# Output of a DFT surrogate for materials that may not exist

According to ML-r2SCAN+rVV10, TlKF4 in Pnna has an energy of the next conduction band above the lowest one of 0.63 eV.